Estimates from a network trained on simulations for known or invented materials (not calculations).

compound, functional, remark, electron Schottky barrier [eV]
pyrite-type PdAs2 (100)/cubic CrN (100) interface, ML-r²SCAN+rVV10 with HSE06 band edges, this method failed a lab check, 0.71
P63/mmc C(0001) on Pnma PbAg2Se2(101), ML-r²SCAN+rVV10 with HSE06 band edges, this method failed a lab check, 0.42
Fm-3m Pd(100) on I-42d ZnSiAs2(101), ML-r²SCAN+rVV10 with HSE06 band edges, this method failed a lab check, 1.26
orthorhombic TiSi (110)/cubic LaAlO3 (110) interface, ML-r²SCAN+rVV10 with HSE06 band edges, this method failed a lab check, 0.87
hexagonal Ru (0001)/rhombohedral CdCl2 (0001) interface, ML-r²SCAN+rVV10 with HSE06 band edges, this method failed a lab check, 0.41
C2/m Ta2Te3(20-1) on P-3m1 MgCl2(0001), ML-r²SCAN+rVV10 with HSE06 band edges, this method failed a lab check, 2.83
α-W (110)/α-GaGeTe (0001) interface, ML-r²SCAN+rVV10 with HSE06 band edges, this method failed a lab check, 0.46
hexagonal Ti2AlC (0001)/layered perovskite Ca3Ti2O7 (100) interface, ML-r²SCAN+rVV10 with HSE06 band edges, this method failed a lab check, 0.15
P6/mmm BaAg5(0001) on Pnma LaLuO3(100), ML-r²SCAN+rVV10 with HSE06 band edges, this method failed a lab check, 3.00
hexagonal Ru (0001)/monazite-type LaVO4 (001) interface, ML-r²SCAN+rVV10 with HSE06 band edges, this method failed a lab check, 1.09
tetragonal Zr2Ni (101)/orthorhombic BaCO3 (100) interface, ML-r²SCAN+rVV10 with HSE06 band edges, this method failed a lab check, 1.73
I4/mmm NbGa3(001) on F-43m ZnS(110), ML-r²SCAN+rVV10 with HSE06 band edges, this method failed a lab check, 1.35
cubic SrHg (110)/tetragonal RuIn3 (100) interface, ML-r²SCAN+rVV10 with HSE06 band edges, this method failed a lab check, 0.27
Fd-3m YRh2(111) on I41/amd ZrGeO4(101), ML-r²SCAN+rVV10 with HSE06 band edges, this method failed a lab check, 1.30
face-centered cubic Au (111)/cubic SrSe (100) interface, ML-r²SCAN+rVV10 with HSE06 band edges, this method failed a lab check, 1.42
Fm-3m Co2MnSi(110) on Fm-3m CeO2(110), ML-r²SCAN+rVV10 with HSE06 band edges, this method failed a lab check, 0.74
monoclinic TaAs2 (100)/trirutile MgSb2O6 (100) interface, ML-r²SCAN+rVV10 with HSE06 band edges, this method failed a lab check, -0.13
monoclinic TaSe3 (001)/rhombohedral RbSmSe2 (10-14) interface, ML-r²SCAN+rVV10 with HSE06 band edges, this method failed a lab check; 4f levels left out, 2.15
orthorhombic RuB2 (100)/trigonal CaMg2Bi2 (0001) interface, ML-r²SCAN+rVV10 with HSE06 band edges, this method failed a lab check, 0.50
face-centered cubic Au (111)/cubic K2PtCl6 (111) interface, ML-r²SCAN+rVV10 with HSE06 band edges, this method failed a lab check, 0.47
rhombohedral Ti8C5 (01-12)/hexagonal CuAlO2 (10-10) interface, ML-r²SCAN+rVV10 with HSE06 band edges, this method failed a lab check, 1.32
fcc Ni (100)/orthorhombic PtO2 (110) interface, ML-r²SCAN+rVV10 with HSE06 band edges, this method failed a lab check, 0.98
tetragonal Ta2Si (101)/rhombohedral NiBr2 (0001) interface, ML-r²SCAN+rVV10 with HSE06 band edges, this method failed a lab check, 0.99
cubic ThN (100)/Hf3Sb4 (100) (Pnma) interface, ML-r²SCAN+rVV10 with HSE06 band edges, this method failed a lab check, 0.27
"D88 Ti5Si3 (0001)/trigonal SrMg2Bi2 (0001) interface, lattice match 3", ML-r²SCAN+rVV10 with HSE06 band edges, this method failed a lab check, 0.34
CsCl-type YAg (100)/trigonal MgBr2 (0001) interface, ML-r²SCAN+rVV10 with HSE06 band edges, this method failed a lab check, 0.36
hexagonal VB2 (10-11)/tetragonal Cu2ZnGeSe4 (001) interface, ML-r²SCAN+rVV10 with HSE06 band edges, this method failed a lab check, 0.13
cubic Mo3Si (110)/hexagonal SrCuAs (0001) interface, ML-r²SCAN+rVV10 with HSE06 band edges, this method failed a lab check, 0.67
P-3m1 PtTe2(0001) on P42/mnm TiO2(100), ML-r²SCAN+rVV10 with HSE06 band edges, this method failed a lab check, 0.43
orthorhombic perovskite SrNbO3 (010)/orthorhombic GeAsSe (001) interface, ML-r²SCAN+rVV10 with HSE06 band edges, this method failed a lab check, 0.66
"NiAs-type RhTe (10-11)/B1 CdO (100) interface, lattice match 2", ML-r²SCAN+rVV10 with HSE06 band edges, this method failed a lab check, -0.68
orthorhombic TiGe2 (111)/cubic Ar (110) interface, ML-r²SCAN+rVV10 with HSE06 band edges, this method failed a lab check, 3.95